Pa(110)/InBr(010) Schottky contact by ML-r2SCAN+rVV10 with HSE06 band edges (remark: this method failed a lab check) → electron Schottky barrier 0.3 eV
PdSi(111)/SrCaSi(100) Schottky contact by ML-r2SCAN+rVV10 with HSE06 band edges (remark: this method failed a lab check) → electron Schottky barrier 0.5 eV
Pnma Ni2Si(001) on C2/c CaGa4O7(100) by ML-r2SCAN+rVV10 with HSE06 band edges (remark: this method failed a lab check) → electron Schottky barrier 1.2 eV
Mo₃B₂(100)/LaInO₃(100) Schottky contact by ML-r2SCAN+rVV10 with HSE06 band edges (remark: this method failed a lab check) → electron Schottky barrier 1.0 eV
ErMg(100)/ferroelectric orthorhombic ZrO₂(210) Schottky contact, fit 2 by ML-r2SCAN+rVV10 with HSE06 band edges (remark: this method failed a lab check; 4f levels left out) → electron Schottky barrier 0.8 eV
Fm-3m Pt(111) on I-42d CuInTe2(110), fit 2 by ML-r2SCAN+rVV10 with HSE06 band edges (remark: this method failed a lab check) → electron Schottky barrier 0.2 eV
SrSn₂As₂(0001)/ThSiO₄(100) Schottky contact by ML-r2SCAN+rVV10 with HSE06 band edges (remark: this method failed a lab check) → electron Schottky barrier 2.3 eV
Fm-3m LaBi(100) on P63/mmc MoS2(0001), fit 2 by ML-r2SCAN+rVV10 with HSE06 band edges (remark: this method failed a lab check) → electron Schottky barrier 0.3 eV
P63/mmc Hf(10-10) on P4/nmm LaOF(001) by ML-r2SCAN+rVV10 with HSE06 band edges (remark: this method failed a lab check) → electron Schottky barrier 2.3 eV
Ta(110)/Sb₂Te₂Se(0001) Schottky contact by ML-r2SCAN+rVV10 with HSE06 band edges (remark: this method failed a lab check) → electron Schottky barrier -0.2 eV
Pm-3n Mo3Si(100) on Pm-3m BaSnO3(100) by ML-r2SCAN+rVV10 with HSE06 band edges (remark: this method failed a lab check) → electron Schottky barrier -0.5 eV
Fe(100)/HfS₃(001) Schottky contact by ML-r2SCAN+rVV10 with HSE06 band edges (remark: this method failed a lab check) → electron Schottky barrier 0.2 eV
Ir(111)/Sc₂Si₂O₇(110) Schottky contact by ML-r2SCAN+rVV10 with HSE06 band edges (remark: this method failed a lab check) → electron Schottky barrier 2.4 eV
Pm-3m RuAl(100) on F-43m AlAs(111)A by ML-r2SCAN+rVV10 with HSE06 band edges (remark: this method failed a lab check) → electron Schottky barrier 0.9 eV
Pm-3m Sr3SnO(100) on Fd-3m La2Sn2O7(100) by ML-r2SCAN+rVV10 with HSE06 band edges (remark: this method failed a lab check) → electron Schottky barrier 0.5 eV
NbRh₃(100)/MgO(100) Schottky contact by ML-r2SCAN+rVV10 with HSE06 band edges (remark: this method failed a lab check) → electron Schottky barrier 2.8 eV
NbB₂(101̄1)/Tb₂O₂Te(103) Schottky contact by ML-r2SCAN+rVV10 with HSE06 band edges (remark: this method failed a lab check; 4f levels left out) → electron Schottky barrier 0.6 eV
P-3m1 Sb2Te(0001) on R-3m RbDyS2(0001), fit 2 by ML-r2SCAN+rVV10 with HSE06 band edges (remark: this method failed a lab check; 4f levels left out) → electron Schottky barrier 2.9 eV
Ni(100)/Y₂GeO₅(110) Schottky contact by ML-r2SCAN+rVV10 with HSE06 band edges (remark: this method failed a lab check) → electron Schottky barrier 1.9 eV
Ti₂GaC(0001)/hexagonal MoS₂(0001) Schottky contact by ML-r2SCAN+rVV10 with HSE06 band edges (remark: this method failed a lab check) → electron Schottky barrier 0.6 eV
P63/mmc Cr2AlC(0001) on P-3m1 AgScSe2(10-10) by ML-r2SCAN+rVV10 with HSE06 band edges (remark: this method failed a lab check) → electron Schottky barrier 0.6 eV
Pm-3m PrMg(100) on Fm-3m PbSe(110) by ML-r2SCAN+rVV10 with HSE06 band edges (remark: this method failed a lab check; 4f levels left out) → electron Schottky barrier -0.1 eV
TiSi₂(010) [Fddd]/Sc₂O₂S(0001) Schottky contact by ML-r2SCAN+rVV10 with HSE06 band edges (remark: this method failed a lab check) → electron Schottky barrier 0.7 eV
P63/mmc Ti2GaN(0001) on 6H SiC(10-10) by ML-r2SCAN+rVV10 with HSE06 band edges (remark: this method failed a lab check) → electron Schottky barrier 1.2 eV